Neural-network predictions:

Q: What does an ML model of the study of a defect (r2SCAN, against HSE06's band edges) give for C_O in Ba1 O4 Sr3 (space group Pm-3m) (remark: further charges may be stable)?
A: The defect's formation energy in mid-gap, under the growth that favours it is 3.10 eV.